Surrogate-model predictions for possibly hypothetical materials (not simulated directly):

Compound; Space group; Method; Shear modulus [GPa]
TaRu6In; Pm-3; ML-r²SCAN; 103
MnPd8Al2; C2/m; ML-r²SCAN; 49
Li4AlGaCo3Rh3; Cmmm; ML-r²SCAN; 61
Fe2AlC; P63/mmc; ML-GGA-PBEsol; 102
InMo2N3; P63/mmc; ML-r²SCAN; 113
MnGaV2O8; P-1; ML-r²SCAN+U+rVV10; 62
Cu2HgSnSe3S; Cm; ML-r²SCAN; 22.6
Mn2AsN2; C2/m; ML-r²SCAN; 37.2
MgCr3Cd3Mo; Cmcm; ML-r²SCAN; 40.3
Sr2Mn7BiTeO14; P21/c; ML-r²SCAN+U+rVV10; 44.6
Cu8Hg6Te; P4222; ML-r²SCAN; 21.2
Rb3FeI5; P-1; ML-r²SCAN+U+rVV10; 5.4
Th4Mn2Ni8Be3Si3As4N4; I4/mmm; ML-r²SCAN; 81
HfScBiAs; P-3m1; ML-r²SCAN; 52
YbAg; Pm-3m; ML-r²SCAN; 22.7
Bi2CoMnO6; R3; ML-r²SCAN+U; 52